Machine-learning estimates, not calculations

Formula, Functional, Remark, W_sep [J/m^2]
SrNbO3(010)/Fe3O4(100), ML-predicted r2SCAN+rVV10, -, 2.9
SrTiO3(100)/tetragonal GeO2(100), ML-predicted r2SCAN+rVV10, -, 0.9
ScNi2(111)/GaSb(111)B, ML-predicted r2SCAN+rVV10, this method failed a lab check: work of separation, 2.7
P6422 TaSi2(10-10) on P21/c LaVO4(001), ML-predicted r2SCAN+rVV10, this method failed a lab check: work of separation, 1.6